Machine-learning estimates, not calculations

We ran ML-predicted HSE06 on an As_O substitution paired with lutetium replacing a hafnium atom in monoclinic HfO2 (P21/c) and found that its binding energy (positive if they attract) (Fermi level at the host's own trapped hole's level) is 1.36 eV. We ran surrogate HSE06 on a nearest-neighbor pair of interstitial Zr and I in place of one O atom in monoclinic ZrO2 (P21/c) and found that its pair binding energy (I_O(-1) + Zr_i(0) → I_O–Zr_i(-1)) is 0.78 eV. We ran ML-estimated HSE06 on one Cu atom in place of a host Ga atom immediately neighbouring one F atom in place of a host As atom in zinc-blende GaAs and found that its Fermi-level-dependent binding energy at mid-gap is 1.94 eV. When the nearest-neighbour pair of one Be atom in place of a host Si atom and an extra K atom between lattice sites in α-quartz SiO2 is calculated with ML-predicted HSE06, the binding energy of the complex formed via Be_Si(0) + K_i(+1) → Be_Si–K_i(+1) is 1.2 eV. We ran surrogate HSE06 on a single As vacancy as a nearest neighbour of Mg at a site normally held by Ga in CuAu-type InGaAs2 (an ordered alloy) and found that its energy gain upon Mg_Ga(-1) + v_As(+1) → Mg_Ga–v_As(0) is 0.73 eV. When the Sb_C-H_i pair in 4H-SiC is calculated with estimated HSE06, the binding energy, neutral complex from neutral partners is 2.81 eV. We ran ML-estimated HSE06 on Ag substituting for La next to interstitial O in A-type La2O3 and found that its binding energy (positive if they attract) (between neutral defects) is 0.81 eV. We ran ML-HSE06 on the S_Ge-Fe_i pair in germanium and found that its association energy for S_Ge(0) + Fe_i(+1) → S_Ge–Fe_i(+1) is 0.91 eV. When the O_i defect directly beside K on the Al sublattice in corundum (Al2O3) is calculated with ML-estimated HSE06, the binding energy of the complex formed via K_Al(-2) + O_i(0) → K_Al–O_i(-2) is 0.93 eV. When La on the Zn sublattice as a nearest neighbour of a vacancy on the Se sublattice in sphalerite ZnSe is calculated with ML-predicted HSE06, the binding energy of the complex formed via La_Zn(+1) + v_Se(+2) → La_Zn–v_Se(+3) is -0.32 eV. When Sr on Zn's site next to Sr on Zn's site in crystalline InGaZnO4, with Ga and Zn ordered in rows is calculated with ML-predicted HSE06, the binding energy, neutral complex from neutral partners is 0.02 eV. We ran ML-estimated HSE06 on one Be atom in place of a host Ge atom with an extra F atom between lattice sites as its nearest neighbour in alpha-quartz GeO2 and found that its binding energy of the pair in charge state -1 is 1.12 eV.